# Neural-network predictions for known or invented materials (not simulated directly)

Compound	Space group	Method	Interband imaginary permittivity ε″ at 1 eV
YMg6Cu6 intermetallic	Immm	ML-DFT (r2SCAN)	39.4
La6NSe3S2	C2/m	ML-r2SCAN+rVV10	17.4
ZrCuAl intermetallic	Pnma	ML-DFT (r2SCAN)	36.7
MnAg2PdRu	Imm2	ML-DFT (r2SCAN)	45.8
ruthenium germanide (RuGe2)	I41/amd	ML-DFT (r2SCAN)	17.5
CaRhBi	Pnma	ML-r2SCAN+rVV10	24.4
WRuRhPt intermetallic	Pmmm	ML-DFT (r2SCAN)	56
Ca4ZnBi	C2/c	ML-DFT (r2SCAN)	26.9
ScAlReW4O	I-4m2	ML-DFT (r2SCAN)	28.6
Mg8Sc20Ga3Ir8Pd	P4/mbm	ML-DFT (r2SCAN)	35.2
Ti12CuNi8Ag3 intermetallic	P4/mmm	ML-DFT (r2SCAN)	31.3
TiNb4In intermetallic	F-43m	ML-DFT (r2SCAN)	51.0
Ca2SbAg	Amm2	ML-DFT (r2SCAN)	7.4
zirconium phosphide (Zr2P)	Pnma	ML-DFT (r2SCAN)	31.1
Zn4Ga3Re9 intermetallic	P-1	ML-DFT (r2SCAN)	27.4
MgSiB4W	Pnma	ML-DFT (r2SCAN)	20.2